Estimates, from a fitted model

For each compound: ML-estimated high-frequency dielectric constant; ML-estimated bandgap [electronvolts]; ML-estimated shear modulus μ [GPa]; ML-estimated formation enthalpy [eV/atom]; ML-estimated θ_D [K]
Al0.64In0.13Ga0.2231B0.0069N: 4.6 4.17 108 -1.20 709
LiCo0.9Ni0.1O2: 5.7 1.58 83 -1.73 589
CeFe4Si12 [Im-3, cubic]: 25 0.12 111 -0.41 662
Pb0.7Sn0.3Te: 37 0.12 23.6 -0.35 178
GeMgP2: 8 2.08 32.9 -0.41 400
MnBi0.83Sb1.17Te4 [R-3m, rhombohedral]: 28 0.12 18.3 -0.26 163
KTa3F16: 2.1 7.31 10.9 -3.34 198
NaSi2BN4: 3.8 5.81 125 -1.20 935
Ta6Cu3Sb4Te6Se18: 15 0.67 20.9 -0.51 184
Sr3Gd2Sb2S4Se5: 8 1.55 24.9 -1.66 226
AgNiCl3: 3.7 2.79 11.2 -0.89 186
Ba(HgN)2 [P-3m1, trigonal]: 9 0.93 27.2 -0.07 193
Pb1.83Mg0.21Nb1.79O6.39 [Fd-3m]: 5.7 3.40 42.9 -2.30 313
CuCr1.9Fe0.1O4: 6.2 1.63 68 -1.94 523
PbZr0.48Ti0.52O3: 5.8 3.55 41.9 -2.60 303
BiSbSeO2: 12 0.96 31.6 -1.03 227
Zn9Cr2Cd4Se16: 6.5 1.91 21.9 -0.74 224
LiFeSe2: 7.8 0.64 13.2 -0.76 218
Zr0.25Hf0.75Br4: 3.8 3.44 6.7 -1.58 123
TbNd3O6: 4.0 4.51 55 -3.76 368
KMgBr3: 3.0 6.22 11.1 -1.94 190
Cu2ZnSnS1.22Se2.78: 8 1.16 25.8 -0.51 261
NaTaTiO5 [Pnma, orthorhombic]: 4.1 3.46 53 -3.00 438
BBr: 3.5 4.46 7.8 -0.33 173